Approximate values from a learned model for real and hypothetical materials (not simulated directly):

ML-DFT-r2SCAN run on TiB amorphous alloy (atomic ratio Ti:B = 62:38) (remark: a learned potential made the glass) finished: formation energy per atom = -0.38 eV/atom
ML-r²SCAN+U run on Ce2SeSCl2 (space group P4/nmm) finished: bulk modulus B = 63 GPa
ML-r²SCAN+rVV10 run on Rh(110) (Fm-3m)/Ba2NF(10-14) (R-3m) (remark: this method failed a lab check) finished: interface separation energy = 2.18 J m-2
ML-DFT-HSE06 run on magnesium selenide (space group R3m), zirconium on the magnesium site (remark: further charges may be stable) finished: transition level ε(+1/0) measured from the VBM = 2.79 eV